Rough figures, taken from calculations and perturbed at random.

Estimated migration barrier (along [0 0 1]) for Fe migration by the interstitial mechanism in HfSiO4 (I41/amd, zircon-type, charge +3, unpaired electrons: 5) (approximate DFT-r2SCAN): 0.29 eV.
Applied to Ti migration by the interstitial mechanism in Y3Al5O12 (Ia-3d, garnet, charge +4) (remark: In r2SCAN a form with the displaced host atom further from the guest, or the host further rearranged, lies up to 0.2 eV below the lowest compact form), approximate DFT-HSE06 gives the migration barrier (in all three dimensions) as about 1.10 eV.
For reference, the approximate DFT-r2SCAN migration barrier (in all three dimensions) for diffusion of the Si_Cu-V_Cu complex in Cu is about 0.92 eV.
Turning to diffusion of interstitial Br in orthorhombic HfO₂ (Pca2₁, polar orthorhombic, singly positive), the approximate DFT-r2SCAN migration barrier (along [1 0 0]) amounts to 0.8 eV.
Within the approximate DFT-HSE06 approximation, the migration barrier (along [2 1 1]) for Pt migration by the interstitial mechanism in LiTaO3 (R3c, rhombohedral, charge 0) takes the value 0.92 eV.
In this work, the migration barrier (in all three dimensions) for diffusion of the Al_Zn-V_Zn complex in cubic ZnS (F4̄3m, zinc-blende, singly negative) at the approximate DFT-HSE06 level is about 1.6 eV.
Modelling H migration by the interstitial mechanism in BeO (P63mc, wurtzite, charge -1) with approximate DFT-r2SCAN, one finds that the migration barrier (within the (0 0 1) plane) is about 1.66 eV.
The predicted migration barrier (in all three dimensions) for diffusion of interstitial Hf in cubic CaF₂ (Fm3̄m, fluorite-type, doubly positive, unpaired electrons: 2), using approximate DFT-HSE06, is about 2.85 eV.
Turning to diffusion of interstitial Cr in rhombohedral YOF (R3̄m, rhombohedral, triply positive, unpaired electrons: 3) (remark: r2SCAN's barrier changed by +0.56 eV from the smaller supercell to the larger, so it may not be converged in the cell's size; In r2SCAN the search met a form with two or more host atoms on other elements' sites, 2.6 eV under the path's top), the approximate DFT-HSE06 migration barrier (within the (0 0 1) plane) amounts to about 3.22 eV.
For Mo migration by the vacancy mechanism in Ag (Fm-3m, fcc, on Ag's site, paired with a vacancy of Ag), we find the approximate DFT-r2SCAN migration barrier (in all three dimensions) to be 0.5 eV.
Note that the approximate DFT-r2SCAN migration barrier (in all three dimensions) for O migration by the vacancy mechanism in SiC (F-43m, 3C, on Si's site, paired with a vacancy of Si, charge 0, unpaired electrons: 2) (remark: The search reached its limit of time before it had tried every likely hop, so a lower path is likelier than usual; In r2SCAN the search met a form with two or more host atoms on other elements' sites, 4.7 eV under the path's top; The r2SCAN search in 128 sites also met a path whose top is at only about 6.1 eV; If the spin changes on the way, to 0 unpaired electrons, the barrier in r2SCAN could be as low as 4.90 eV, or lower if opposite spins part; If the spin changes on the way, to 0 unpaired electrons, the barrier in HSE06 could be as low as 5.23 eV, or lower if opposite spins part; In r2SCAN, in the smaller cell, this record's own spin lies at only 5.03 eV at the highest saddle of the path with 0 unpaired electrons) is 7.09 eV.
